Calculated results with some random noise added

HfO2 (Pca21), empty O lattice site as a nearest neighbour of a single H interstitial by approximate HSE06 → -1/-3 level below the conduction band minimum 1.29 eV
rock-salt MgO, interstitial H as a nearest neighbour of the Ga_Mg substitutional defect by approximate HSE06 → energy of the 0/-2 transition below the conduction band bottom 0.01 eV